Machine-learning estimates for known or invented materials (not first-principles results):

We ran ML-r²SCAN on Co4Fe19Ga3VTi (space group #5) and found that its reflectance (650 nm) is 58.4 %.

We ran ML-r²SCAN on SbSSe (space group #129) and found that its reflectance (650 nm) is 39.5 %.